Machine-learning estimates, not calculations

According to ML-predicted r²SCAN+rVV10, cubic InAs(110) grown on orthorhombic ThSe2(101) has an interface separation energy of 0.62 J/m2.
According to ML-predicted r²SCAN+rVV10, cubic Ir(111) grown on bcc W(110) has an interface separation energy of 6.13 J/m2.
According to ML-predicted r²SCAN+rVV10, I4/mcm Ta2B(101) on P63/mmc LiNbO2(0001) (remark: this method failed a lab check: work of separation) has an interface separation energy of 1.23 J/m2.
According to ML-predicted r²SCAN+rVV10, orthorhombic PtGe(011) grown on hexagonal YCuO2(10-10) (remark: this method failed a lab check: work of separation) has an interface separation energy of 0.95 J/m2.
At the ML-predicted r²SCAN+rVV10 level, cubic TaN(100) grown on orthorhombic InGaN2(110) [wurtzite (10-10)] (remark: this method failed a lab check: work of separation) shows an interface separation energy of 1.94 J/m2.
At the ML-predicted r²SCAN+rVV10 level, hexagonal Nb4AlC3(0001) grown on TiSi2-type RuAl2(001) (remark: this method failed a lab check: work of separation) shows an interface separation energy of 4.32 J/m2.
According to ML-predicted r²SCAN+rVV10, P4/nmm LaCuOSe(100) on R-3m Sr2NI(10-14) has an interface separation energy of 1.02 J/m2.
At the ML-predicted r²SCAN+rVV10 level, orthorhombic BeSiN2(010) grown on cubic SrTe(100) shows an interface separation energy of 1.02 J/m2.